Estimates, from a fitted model

Each compound, then its ML-estimated static dielectric constant
Ca₀.₈₉Sr₀.₁₁MnO₃: 38.8
C₀.₉₆Ge₀.₀₄O₂: 2.65
NaZnVO₄: 8.1
Y₂MnZnO₆ (P2₁/c): 18.2
Si3Sn2F16: 10.9
Pd₀.₇₇Cd₀.₂₃F₂: 6.0
Na₂Al₁.₉Ga₀.₁Si₃H₄O₁₂: 5.6
NaHgPO₄: 9.5
CeTiNbO6: 38.4
CAs₂O₄: 8.0
Sr₅Ta₂.₈₄Nb₁.₁₆O₁₅ (P-3m1): 34.4
NaFeSe₂: 12.6
Ba₇GeN₆: 24.1
Na₀.₇Li₂.₃N: 9.9
Ca₀.₅₄Sr₀.₄₆MnO₃: 37.0
La₂S₃O₁₂: 8.0